{"formula": "BaCaHfO6Zr(2 1 0) surface", "sg": "F-43m", "xc": "ML-r2SCAN", "surface energy γ [J/m²]": 1.3}
{"formula": "Ba3Sr2Co2Ni3O10", "sg": "P21", "case": "(010) surface", "xc": "ML-r²SCAN+rVV10", "surface energy γ [J/m²]": 1.1}
{"formula": "S4Sc2Sn(1 0 -1) surface", "sg": "C2/m", "xc": "ML-r2SCAN", "surface energy γ [J/m²]": 0.3}
{"formula": "ReSc8(0 0 1) surface", "sg": "C2/m", "xc": "ML-r2SCAN", "surface energy γ [J/m²]": 1.2}
{"formula": "C2GaTi4(0 0 1) surface", "sg": "Pmma", "xc": "ML-r2SCAN", "surface energy γ [J/m²]": 2.2}
{"formula": "Pt2RhS3", "sg": "Cc", "case": "(010) surface", "xc": "ML-r2SCAN", "surface energy γ [J/m²]": 0.9}
{"formula": "AsKMoS(10-11) surface", "sg": "R3m", "xc": "ML-r²SCAN+rVV10", "surface energy γ [J/m²]": 0.9}
{"formula": "Lu11GaY12N24", "sg": "Pm", "case": "(10-1) surface", "xc": "ML-r2SCAN", "surface energy γ [J/m²]": 1.2}